Machine-learning estimates

Compound, Symmetry, System, Method, Result
SrMg2InAgS6, I-42m, at 300 K, ML-r2SCAN+rVV10, tunnelling percent of conductivity 18.6
Mg4SnPb, C2/m, -, ML-r2SCAN meta-GGA, resistivity times mean free path 23.2 ×10⁻¹⁶ Ω m²